Estimated by a model fitted to DFT

ML-estimated r²SCAN+rVV10 run on cubic NdTe(100)/rhombohedral PtCoO2(0001) stack finished: work of separation = 3.71 J/m²
ML-estimated r²SCAN+rVV10 run on hexagonal ScB2(0001)/cubic K2SiF6(110) stack (remark: this method failed a lab check: work of separation) finished: work of separation = 0.62 J/m²
ML-estimated r²SCAN+rVV10 run on hexagonal NbAu2(10-11)/cubic ScNi2(100) stack finished: work of separation = 3.46 J/m²
ML-estimated r²SCAN+rVV10 run on cubic ThSe(100)/orthorhombic PbZrO3(001) stack (remark: this method failed a lab check: work of separation) finished: work of separation = 1.79 J/m²
ML-estimated r²SCAN+rVV10 run on Fd-3m HfMo2(100) on Fd-3m SrPd2(100) finished: work of separation = 4.1 J/m²
ML-estimated r²SCAN+rVV10 run on In2O3(01−12) (corundum structure)/Zn(0001) interface (remark: this method failed a lab check: a work of adhesion's change between two substrates) finished: work of separation = 1.2 J/m²
ML-estimated r²SCAN+rVV10 run on tetragonal FePd(001)/tetragonal Cu2HgGeS4(001) stack (remark: this method failed a lab check: work of separation) finished: work of separation = 2.54 J/m²
ML-estimated r²SCAN+rVV10 run on Nb(110) on C-ended W2C(110) (ζ-Fe2N structure) (remark: this method has passed no lab check, and failed one on pairs that react) finished: work of separation = 4.54 J/m²
ML-estimated r²SCAN+rVV10 run on cubic BaMoO3(110)/tetragonal Sn(100) stack finished: work of separation = 0.84 J/m²
ML-estimated r²SCAN+rVV10 run on orthorhombic SrSn(010)/cubic AlAs(110) stack (remark: this method failed a lab check: work of separation) finished: work of separation = 0.68 J/m²
ML-estimated r²SCAN+rVV10 run on rhombohedral MgCN2(01-12)/hexagonal ZnO(10-10) stack finished: work of separation = 1.51 J/m²
ML-estimated r²SCAN+rVV10 run on cubic YB12(110)/rhombohedral RbErO2(10-14) stack (remark: this method failed a lab check: work of separation) finished: work of separation = 1.63 J/m²